| Formula | Space group | System | Method | Remark | Result |
|---|---|---|---|---|---|
| fcc Pt(111)/trigonal La2O2S(0001) interface | - | - | ML-r2SCAN+rVV10 | this method failed a lab check | interfacial work of separation 1.44 J m⁻² |
| La2Rh2In | C2/c | - | ML-DFT (r2SCAN) | without LO-TO splitting | highest-frequency Γ mode without LO–TO splitting 167 cm^-1 |
| Zr3PdRuO9 | I-42m | - | ML-DFT (r2SCAN) | - | ΔEf -2.58 eV/atom |
| Rb3Rh2Br9 | P6_3/mmc | - | ML-r2SCAN+rVV10 | - | ΔEf -1.20 eV/atom |
| monolayer MoS2 on Bi(01-12) | - | - | ML-r2SCAN+rVV10 with HSE06 band edges | this method failed a lab check | barrier height ΦBn 0.35 eV |
| Rb3Ta3TeO10F4 | Pmn21 | - | ML-r2SCAN and r2SCAN+rVV10 | - | ε∞ 3.32 |
| Zr0.43Pb0.37Hf0.2O1.63 glass | - | - | ML-r2SCAN+rVV10 | a learned potential made the glass | Young's modulus 73 GPa |
| ScCuAl4 | P4/mmm | (116) surface | ML-DFT (r2SCAN) | - | workfunction 4.25 eV |
| KRhPbH6 | F-43m | - | ML-DFT (r2SCAN) | - | shear modulus 15.5 GPa |
| RbBa2Ra2Ca2H5S4 | I4/mmm | - | ML-DFT (r2SCAN) | - | ε_elec from r2SCAN 4.03 |
| monolayer SnS on Cr(110) | - | - | ML-r2SCAN+rVV10 | - | unrelaxed work of adhesion 4.24 J m⁻² |
| BaZrN2 (2 0 1) | P4/nmm | from the bulk band edges | ML-hybrid DFT (HSE06) | - | IP 3.16 eV |
| film of cubic HfRu(110) on perovskite GdScO3(100) | - | - | ML-r2SCAN+rVV10 with HSE06 band edges | this method failed a lab check; 4f levels left out | barrier height ΦBn 2.05 eV |
| CaGa3SbP2 | P21 | - | ML-r2SCAN+rVV10 | without LO-TO splitting | highest-frequency Γ mode without LO–TO splitting 356 cm^-1 |
| MgCd7O8 | P3m1 | Sm on Mg's site, in the growth that favours it most | ML-r2SCAN with HSE06 band edges | further charges may be stable | formation energy ΔEf with the Fermi level at the center of the bandgap -1.07 eV |
| Ba0.5Sr0.5TiO3/AgSbO3 on K0.5Ag0.5TaO3(001) | - | - | an ML model of a dielectric-dependent hybrid + spin-orbit coupling | this method failed a lab check | Ev(first layer) - Ev(second layer) -0.32 eV |
| Cd3Se2Te | Cc | interstitial H | ML-hybrid DFT (HSE06) | further charges may be stable | (+1/0) charge transition level above the VBM 1.40 eV |
| monolayer MoS2 in contact with IrO2(110) | - | - | ML-r2SCAN+rVV10 | - | unrelaxed work of adhesion 0.54 J m⁻² |
| K2Ca2Si2O7 | P-31m | - | ML-hybrid DFT (HSE06) | - | predicted band-gap energy 6.42 eV |
| monolayer Bi2Te3 in contact with VS2 | - | - | ML-r2SCAN+rVV10 | - | unrelaxed work of adhesion 0.29 J m⁻² |
| RbNaSm2O4 | Immm | Sm and Na on each other's sites, charge: 0 | ML-DFT (r2SCAN) | - | ΔE for site exchange of a nearby atom pair 1.10 eV |
| Zr3NiSb7 (0 0 1) | Pnma | - | an ML model of the study of adsorption in HSE06 (starting from r2SCAN's structures) | - | HSE06 adsorption energy of CO -1.16 eV |
| Mn4Cu20NiSb8S28 | P2 | point defect Tb_{Mn}, growth conditions giving the lowest defect formation energy | ML-r2SCAN with HSE06 band edges | further charges may be stable | formation energy ΔEf with the Fermi level at the center of the bandgap 1.48 eV |
| Li2In2W3TeS16 | P4/nmm | - | ML-DFT (r2SCAN) | - | shear modulus 9.5 GPa |